formula & theory & remark & interlayer separation energy [J/m^2] \\
\hline
bilayer TaNiTe3 & ML-r²SCAN+rVV10 & this method failed a lab check & 0.351 \\